compound  space group  functional  result
Y2FeTiSi2C  Cm  ML-r2SCAN  elastic constant (C33) 196 GPa
SrLa2Sc2ZnSe8  Fd-3m  ML-r2SCAN  estimated least direct gap 0.84 eV